| Crystal | Space group | Case | Theory | Remark | Result |
|---|---|---|---|---|---|
| In(SeO3)(OH) | No. 2 | substitutional Sn on the In site | ML-HSE06 | further charges may be stable | trap level Et − Ev (+/0) 3.77 eV |
| SbCd on amorphous Al2O3 | - | - | ML-r2SCAN | a learned potential made the glass; this method failed a lab check | Φm,eff 4.15 eV |
| MgBeZn3O5 | No. 4 | - | ML-HSE06 | - | estimated energy band gap 3.82 eV |
| Hg3ZnS4 | No. 215 | H interstitial defect, in the growth that favours it most | ML-r2SCAN+rVV10 with HSE06 band edges | further charges may be stable | formation energy with the Fermi level at midgap 0.65 eV |
| a-Ge29Si5Se66 | - | - | ML-r2SCAN+rVV10 | a learned potential made the glass | density 4.02 g/cc |
| amorphous 79.5SiO2–16.3Sc2O3–4.2B2O3 (mol%) | - | - | ML-r2SCAN+rVV10 | a learned potential made the glass | density 2.59 g/cc |
| CuInAl4Se8 | No. 5 | substitutional Co on the Al site | ML-HSE06 | further charges may be stable | trap level Et − Ev (0/−) 0.36 eV |
| BaY2MgAlInO6 | I-4 | - | ML-HSE06 | - | electronic contribution to the dielectric constant 5.24 |